Machine-learning estimates, not calculations

formula; method; ideal work of separation [J/m^2]
orthorhombic RuSb₂(101) grown on K2NiF4-type Ba₂ZrS₄(001); surrogate r2SCAN+rVV10; 0.89
Im-3m Ta(100) on I4/m Zr5Te4(100); surrogate r2SCAN+rVV10; 1.84
cubic Sc₃InN(100) grown on body-centered cubic Li(110); surrogate r2SCAN+rVV10; 1.46
hexagonal LaZn₅(0001) grown on W5Si3-type V₅Si₃(110); surrogate r2SCAN+rVV10; 3.38